Estimates for ideal, clean interfaces

| Crystal | Method | Remark | Work of separation [J/m²] |
|---|---|---|---|
| P63/mmc Cr2AlC(0001) on P-6m2 LiPd(10-10) | surrogate r2SCAN+rVV10 | - | 4.09 |
| Pnma NiSi(111) on Pnnm CaCl2(010) | surrogate r2SCAN+rVV10 | this method failed a lab check: work of separation | 0.71 |
| interface between Ca (111) and C54-type TiSi2 (111) | surrogate r2SCAN+rVV10 | this method has passed no lab check, and failed one on pairs that react | 1.96 |
| LaOF (101) on PbClF (001) | surrogate r2SCAN+rVV10 | - | 0.37 |